ML-r2SCAN with HSE06 band edges predicts that the SiGe(110)/VPt3 interface (remark: this method failed a lab check) has an Ec − EF at the interface of 0.82 eV. ML-r2SCAN+rVV10 gives In14.4Al13.7Sn9.9O62 glass (remark: a learned potential made the glass) an elastic modulus (E) of 127 GPa. ML-r²SCAN predicts that a (10-2) slab of Al10Cu5NiOs2Pd2 (P21/m, No. 11) has a WF of 4.63 eV. ML-r2SCAN with hybrid band edges gives a-NbO1.52N0.65 on InAlAs2 (remark: a learned potential made the glass; this method failed a lab check) a CBO (Nb1O1.52N0.65 − InAlAs2) of 0.02 eV. ML-r²SCAN predicts that a single nickel impurity atom in Hf (P63/mmc, No. 194) has a solution enthalpy referenced to the pure solute element of 0.69 eV. ML-RPBE gives the (0001) surface of Zr3H (P-3m1) an E_ads(O) from RPBE of -2.89 eV. ML-HSE predicts that Se on As's site in Rb3Ag3As2 (R-3m) (remark: further charges may be stable) has a trap level Et − Ev (+1/0) of 1.69 eV. ML-r²SCAN gives Zr3Zn3Pd (P2/m, No. 10) (remark: without LO-TO splitting) a top zone-centre optical mode of 244 cm⁻¹. an ML model of a learned potential predicts that amorphous As82Al13Ti5 oxide has a dens. of 3.41 g/cm³. ML-r2SCAN+rVV10 with HSE06 band edges predicts that As(0001)/single-layer WSi2N4 (remark: this method failed a lab check) has an Ec − EF at the interface of 1.50 eV. ML-r²SCAN gives BaHf(PO4)2 (P-3m1, No. 164) (temp. 300 K) a κL (isotopically pure) of 1.69 W/m·K. ML-HSE predicts that Mg7Hg4Zn4GeS16 (I-4, No. 82) has a predicted VBM–CBM gap of 1.22 eV.